Machine-learning estimates, not calculations

compound & functional & remark & result \\
\hline
rhombohedral RbErS2 (10-14) on top of cubic InAs (110) & ML-estimated r²SCAN+rVV10 & - & work per unit area to separate the interface into two free surfaces 0.47 J/m² \\
ZnO (11−20)–Au (001) interface & ML-estimated r²SCAN+rVV10 & this method failed a lab check: a work of adhesion's change between two substrates & reversible work per unit area to separate the interface into two free surfaces 1.14 J/m² \\
cubic Nb3Sn (110) on top of hcp Er (0001) & ML-estimated r²SCAN+rVV10 & - & work per unit area to separate the interface into two free surfaces 3.25 J/m² \\
F-43m YNiBi(100) on P-3m1 HfSe2(0001) & ML-estimated r²SCAN+rVV10 & - & work per unit area to separate the interface into two free surfaces 0.94 J/m² \\
Cmcm ScGe2(021) on Fm-3m Au(110) & ML-estimated r²SCAN+rVV10 & - & work per unit area to separate the interface into two free surfaces 2.35 J/m² \\
trigonal Nd2O2Se (0001) on top of trigonal Mg4Ta2O9 (0001) & ML-estimated r²SCAN+rVV10 & - & work per unit area to separate the interface into two free surfaces 1.03 J/m² \\
L12 NbRh3 (100) on top of orthorhombic CaTiO3 (010) & ML-estimated r²SCAN+rVV10 & this method failed a lab check: work of separation & work per unit area to separate the interface into two free surfaces 2.58 J/m² \\
B2 TiTc (110) on top of rhombohedral RbLaS2 (0001) & ML-estimated r²SCAN+rVV10 & this method failed a lab check: work of separation & work per unit area to separate the interface into two free surfaces 0.3 J/m² \\
monoclinic SrAl4O7 (001) on top of hexagonal CrSi2 (10-10) & ML-estimated r²SCAN+rVV10 & - & work per unit area to separate the interface into two free surfaces 1.9 J/m² \\
cubic CrN (100) on top of hexagonal LaSeF (10-10) & ML-estimated r²SCAN+rVV10 & - & work per unit area to separate the interface into two free surfaces 1.01 J/m² \\
trigonal BaMg2P2 (0001) on top of hexagonal BaAgP (0001) & ML-estimated r²SCAN+rVV10 & - & work per unit area to separate the interface into two free surfaces 1.25 J/m² \\
orthorhombic CaSO4 (010) on top of tetragonal LiOH (001) & ML-estimated r²SCAN+rVV10 & - & work per unit area to separate the interface into two free surfaces 0.3 J/m² \\
hexagonal NbSi2 (10-10) on top of bcc Na (110) & ML-estimated r²SCAN+rVV10 & - & work per unit area to separate the interface into two free surfaces 1.32 J/m² \\
cubic LaRh2 (110) on top of cubic TiC (100) & ML-estimated r²SCAN+rVV10 & - & work per unit area to separate the interface into two free surfaces 2.79 J/m² \\
hexagonal Zn (10-10) on top of tetragonal Ag2BaGeS4 (110) & ML-estimated r²SCAN+rVV10 & this method failed a lab check: work of separation & work per unit area to separate the interface into two free surfaces 0.98 J/m² \\
tetragonal ZrS (001) on top of hexagonal Cd (0001) & ML-estimated r²SCAN+rVV10 & - & work per unit area to separate the interface into two free surfaces 0.59 J/m² \\
Imm2 Cu2SnTe3(101) on P42/mnm MoO2(100) & ML-estimated r²SCAN+rVV10 & - & work per unit area to separate the interface into two free surfaces 0.57 J/m² \\
tetragonal MoSi2 (001) on top of orthorhombic TiSi (210) & ML-estimated r²SCAN+rVV10 & - & work per unit area to separate the interface into two free surfaces 2.64 J/m² \\
orthorhombic Cu3Sn (100) on top of tetragonal Mo5Si3 (101) & ML-estimated r²SCAN+rVV10 & - & work per unit area to separate the interface into two free surfaces 3.06 J/m² \\
cubic RuAl (110) on top of orthorhombic TlI (001) & ML-estimated r²SCAN+rVV10 & this method failed a lab check: work of separation & work per unit area to separate the interface into two free surfaces 1.12 J/m² \\
cubic MgAg (111) on top of L12 HfIr3 (111) & ML-estimated r²SCAN+rVV10 & - & work per unit area to separate the interface into two free surfaces 2.99 J/m² \\
TaN (10-10) [P-62m] on top of rock-salt ThP (100) & ML-estimated r²SCAN+rVV10 & - & work per unit area to separate the interface into two free surfaces 2.64 J/m² \\
C15 NdMg2 (111) on top of hexagonal NbB2 (0001) & ML-estimated r²SCAN+rVV10 & - & work per unit area to separate the interface into two free surfaces 3.73 J/m² \\
fcc Au (110) on top of orthorhombic V6Si5 (110) & ML-estimated r²SCAN+rVV10 & - & work per unit area to separate the interface into two free surfaces 2.75 J/m² \\